Predictions of a model fitted to DFT (not simulated directly):

We ran ML-r²SCAN on Y₂Hf₂Al₈Ga₁₃ (Pmn2₁, no. 31) and found that its predicted bandgap energy is 0.00 eV. When NaPbGaF6 (R-3m) is calculated with ML-r2SCAN+U, the electron effective mass is 0.84 m_e. We ran ML-r2SCAN+U on Sn₃Hf₆O₁₁ (P1, no. 1) and found that its rigidity modulus is 52 GPa. We ran an ML model of a dielectric-dependent hybrid + SOC on the NaSb₀.₂₅Ta₀.₇₅O₃/PbTiO₃ interface on a (001) SrTiO₃ substrate (remark: this method failed a lab check) and found that its conduction-band offset (PbTiO₃ minus NaTa₀.₇₅Sb₀.₂₅O₃) is -0.73 eV. We ran an ML model of a learned potential on amorphous Si₄₃Te₂₃Se₃₄ (at.%) and found that its mass density is 3.51 g/cm³. When the PbTiO₃/BaIrO₃ interface on a (001) Na₀.₅Ag₀.₅Ta₀.₅Nb₀.₅O₃ substrate is calculated with an ML model of a dielectric-dependent hybrid + SOC (remark: this method failed a lab check), the valence-band offset (PbTiO₃ minus BaIrO₃) is 1.02 eV. We ran ML-r2SCAN+rVV10 with HSE06 band edges on the ML GeS/Ca₂N interface (remark: this method failed a lab check) and found that its n-SBH is 0.94 eV. When Pm-3m MgPd(110) on I41/amd HfSiO4(100) is calculated with ML-r2SCAN+rVV10 with HSE06 band edges (remark: this method failed a lab check), the n-SBH is 2.27 eV. We ran an ML model of a learned potential on amorphous As20Se63Te17 and found that its mass density is 4.53 g/cm³. We ran ML-r2SCAN+rVV10 on BeAl₄Te₇ (C2, no. 5) (at T = 300 K) and found that its lattice thermal conductivity without isotope scattering is 5.8 W/(m·K). We ran ML-r²SCAN on the (010) CaHfZn₂O₅ surface (Pbca, no. 61) and found that its surface energy γ is 1.17 J/m². We ran ML-r2SCAN with HSE06 band edges on the bismuth self-interstitial in BiN (F-43m, no. 216) (remark: further charges may be stable) and found that its (+1/0) donor level above the valence band is 0.74 eV. When amorphous Al33Si7Te55Se5 is calculated with ML-r2SCAN+rVV10 (remark: a learned potential made the glass), the energy of formation ΔE_f is -0.34 eV atom⁻¹. We ran ML-HSE on ordered Ge₀.₈₇₅Si₀.₁₂₅F₄ (I-43m, no. 217) and found that its ε_∞ is 1.86. When Cr₃Au₂Si₆ (Immm, no. 71) is calculated with ML-r²SCAN, the predicted bandgap energy is 0.00 eV. We ran an ML model of a dielectric-dependent hybrid + SOC on the SrTi₀.₇₅Zr₀.₂₅O₃/NaNbO₃ interface on a (001) PrScO₃ substrate (remark: this method failed a lab check) and found that its conduction-band offset (NaNbO₃ minus SrZr₀.₂₅Ti₀.₇₅O₃) is -0.48 eV. When LaScB2O6 (Pc) is calculated with ML-r²SCAN, the predicted bandgap energy is 4.94 eV. We ran ML-r2SCAN+U on Ag₂CrO₂ (P-3m1, no. 164) and found that its rigidity modulus is 44.0 GPa. When Pnma K2SO4(010) on Pn-3m SiC2N4(111) is calculated with ML-r2SCAN+rVV10 with HSE06 band edges, the valence-band offset (K₂SO₄ minus SiC₂N₄) is -1.33 eV. When Ca₃Ni₆Sn₅ (Immm, no. 71) is calculated with ML-r²SCAN, the Drude plasma energy ħΩ_p is 3.40 eV. When the Sr₀.₅Ba₀.₅ZrO₃/PbSn₀.₅Zr₀.₅O₃ interface on a (001) BaSn₀.₂₅Ti₀.₇₅O₃ substrate is calculated with an ML model of a dielectric-dependent hybrid + SOC (remark: this method failed a lab check), the valence-band offset (Ba₀.₅Sr₀.₅ZrO₃ minus PbZr₀.₅Sn₀.₅O₃) is -1.04 eV. We ran ML-r2SCAN with HSE06 band edges on Cr on Ti's site in Ba2Ti4O9F2 (C2/m) (remark: further charges may be stable) and found that its (+1/0) donor level above the valence band is 1.87 eV. When Sc9Ti9V4Pb2 (C2/m) is calculated with ML-r²SCAN, the Drude plasma energy ħΩ_p is 1.30 eV. We ran ML-r²SCAN on the (310) ZnAlSiAs₃ surface (C222₁, no. 20) and found that its ionization energy is 5.36 eV.